Estimates, from a fitted model

Columns: ML-estimated lattice constant c [Å]; ML-estimated formation enthalpy per atom [eV atom⁻¹]
Si0.74P0.0105V0.1995O2 (P42/mnm) = 7.60 -2.9
Ca2Cd2CuP3 (P63/mmc) = 17.34 -0.78
EuCo5 (P6/mmm) = 3.626 -0.04
Chevrel-phase SrMo6Se8 = 12.69 -0.79
Ba2Ir12As7 (P-6) = 4.236 -0.41
Mn2Mo (P63/mmc) = 7.45 -0.05
Li1.36Ni0.79N0.9O0.1 (P6/mmm) = 6.86 -0.51
Li3Ni2C6N6FO6 (P63/m) = 9.61 -0.9
KNiH3 (P63/mmc) = 7.23 -0.20
Cd3AsSe4I (P63mc) = 10.49 -0.48
PrTi2B2O (I4/mmm) = 8.71 -1.5
KCdSb (P4/nmm) = 7.97 -0.46
Hf0.51Zr0.49 (P63/mmc) = 6.05 -0.06
MnAlAg (P63/mmc) = 6.44 -0.11
Au3C6CoH6N6O3 (P63/mcm) = 9.76 -0.03
Ru0.9603Co0.0297Ba0.21Bi0.8 (P63/mmc) = 8.23 -0.05
Mn1.11Fe1.89Sn (P63/mmc) = 4.946 -0.04
RbSeO3 (P63mc) = 10.54 -1.4
Zr2GaC MAX phase = 15.24 -0.9
PrSeCl (P4/nmm) = 7.61 -2.4
NdAu1.4Ag0.6As2 (P4/nmm) = 9.57 -0.65
LuRu6GaGe5 (P6/mmm) = 7.66 -0.44
Hf5Sn3Au (P63/mcm) = 5.53 -0.55
HfIr2 (P63/mmc) = 6.97 -0.73